Machine-learning estimates, not calculations

B35 CoSn(0001)/face-centered cubic Ac(111) interface / ML-estimated r2SCAN+rVV10 / W_sep 3.01 J/m²
rhombohedral LaAlO3(10-14)/inverse perovskite K3AuO(110) interface / ML-estimated r2SCAN+rVV10 / W_sep 0.61 J/m²
tetragonal Ni2B(110)/hexagonal Zr5Al3C(0001) interface / ML-estimated r2SCAN+rVV10 / W_sep 4.3 J/m²
trigonal Ta2C(01-11)/tetragonal ZrH2(101) interface / ML-estimated r2SCAN+rVV10 / W_sep 3.03 J/m²